{"formula": "PrCrWO₆", "sg": "P3̄1c", "xc": "ML-r2SCAN+U and HSE06", "refractive index anisotropy (Δn)": 0.162}
{"formula": "RbNa₂BS₃", "sg": "Pmmn", "xc": "ML-r2SCAN+rVV10", "effective mass of holes in the c direction [m_0]": 2.97}
{"formula": "La₂ScTaO₇", "sg": "Cmcm", "xc": "ML-DFT (r2SCAN)", "effective electron mass in the c direction [m_0]": 1.13}
{"formula": "Ba3MgAg4Te4F4", "sg": "P-3m1", "xc": "ML-DFT (r2SCAN)", "electronic polarizability volume [Å³ per formula unit]": 55.3}
{"formula": "TcSc₂₂", "sg": "Fd3̄m", "xc": "ML-DFT (r2SCAN)", "Poisson's ratio": 0.295}
{"formula": "SrCo₆Si₄", "sg": "P6̄m2", "xc": "ML-DFT (r2SCAN)", "stiffness coefficient c11 [GPa]": 278}
{"formula": "Pd₁₂AuSb₃", "sg": "R3̄m", "xc": "ML-DFT (r2SCAN)", "interband contribution to ε_2 at 1.25 eV": 40.4}
{"formula": "NiGa₁₅Si₈Se₈", "sg": "C2", "xc": "ML-r2SCANh", "max. atomic moment [μ_B]": 0.80}
{"formula": "GdFeScGe₂", "sg": "P3m1", "xc": "ML-DFT (r2SCAN)", "cell volume per atom [Å³ per atom]": 19.9}
{"formula": "Rh2InTe", "sg": "P-6m2", "xc": "ML-DFT (r2SCAN)", "interband contribution to ε_2 at 3 eV": 10.2}
{"formula": "LiC(101)/VFeSb(100)", "xc": "ML-r2SCAN+rVV10", "closest atomic contact across the interface [angstrom]": 1.90}
{"formula": "W2NiGa", "sg": "Immm", "xc": "ML-DFT (r2SCAN)", "λ × ρ_0 [×10⁻¹⁶ Ω m²]": 12.1}
{"formula": "Fe₂CuBr₈", "sg": "C2/m", "xc": "ML-r2SCAN+U+rVV10", "energy separation to the next conduction band of the same spin [eV]": 0.70}
{"formula": "Ni₃Al₂In₃", "sg": "P4/mmm", "xc": "ML-DFT (r2SCAN)", "Young's modulus [GPa]": 128}
{"formula": "Mg₃SrZn₂Te₆", "sg": "Cm", "xc": "ML-r2SCAN+rVV10", "Young's modulus [GPa]": 38.3}
{"formula": "Cs₂KLaAs₂", "sg": "Pc", "xc": "ML-r2SCAN+rVV10", "effective electron mass in the c direction [m_0]": 0.40}